Values estimated by a neural network for real and hypothetical materials:

tetragonal Th4AuBi2As (P4/mmm), (214) face; an ML model of the study of adsorption in HSE06+D4 (starting from r²SCAN's structures); energy of adsorption of CO from the D4-corrected HSE06 hybrid functional -2.05 eV
alpha-strontium monoaluminate, (001) face; an ML model of the study of adsorption in HSE06 (starting from r²SCAN's structures); DFT-HSE06 adsorption energy of atomic oxygen 1.68 eV
monoclinic Cs3GeSb3 (C2/c), (100) face; an ML model of the study of adsorption in HSE06 (starting from r²SCAN+rVV10's structures); energy of adsorption of CO from the Heyd–Scuseria–Ernzerhof (HSE06) functional -0.07 eV
PdZn2 (Immm), (110) surface; an ML model of the study of adsorption in HSE06 (starting from r²SCAN's structures); DFT-HSE06 adsorption energy of atomic hydrogen -0.12 eV
Ca4Ga5As (R-3m), (11-26) surface; ML-r2SCAN; energy of hydrogen adsorption with the regularized-restored SCAN (r²SCAN) functional -0.50 eV
Sr2Fe12As7 (P-6), (10-10) surface; an ML model of the study of adsorption in HSE06 (starting from r²SCAN's structures); DFT-HSE06 adsorption energy of atomic fluorine -1.84 eV
rhombohedral Cd3ZnO4 (R-3m), (10-11) face; an ML model of the study of adsorption in HSE06+D4 (starting from r²SCAN's structures); energy of adsorption of CO from the D4-corrected HSE06 hybrid functional -0.81 eV
orthorhombic HfZnAl (Cmmm), (041) face; ML-r2SCAN; energy of hydrogen adsorption with the regularized-restored SCAN (r²SCAN) functional -0.76 eV
monoclinic Ni3RuGe4 (Pm), (011) face; an ML model of the study of adsorption in HSE06+D4 (starting from r²SCAN's structures); HSE06+D4 adsorption energy of hydrogen -0.53 eV
V6OsGe (Pm-3), (100) surface; ML-RPBE; RPBE adsorption energy of H -0.83 eV
tetragonal Mo2GaB2 (P4/mbm), (201) face; an ML model of the study of adsorption in HSE06 (starting from r²SCAN's structures); DFT-HSE06 adsorption energy of atomic hydrogen -0.68 eV
tetragonal ScMgIr2 (P4/mmm), (100) face; ML-RPBE; RPBE adsorption energy of C 1.30 eV